Output of a DFT surrogate for possibly hypothetical materials (not simulated directly):

ML-r2SCAN+rVV10 run on Zn2SbBr [I-42d] finished: D_calc = 4.92 g/cc